{"compound": "LaY2SbO6", "space_group": "R3", "system": "calculated at 300 K", "method": "ML-r2SCAN meta-GGA", "lattice thermal conductivity in 100 nm grains [W/(m K)]": 2.1}
{"compound": "K2S", "space_group": "Fm-3m", "system": "at 300 K", "method": "ML-r2SCAN+rVV10", "lattice thermal conductivity in 100 nm grains [W/(m K)]": 3.2}
{"compound": "Sr3MgAg6F14", "space_group": "C2/m", "system": "at 300 K", "method": "ML-r2SCAN meta-GGA", "lattice thermal conductivity in 100 nm grains [W/(m K)]": 0.9}
{"compound": "PbSnO3", "space_group": "P21", "system": "at 300 K", "method": "ML-r2SCAN+rVV10", "lattice thermal conductivity in 100 nm grains [W/(m K)]": 1.6}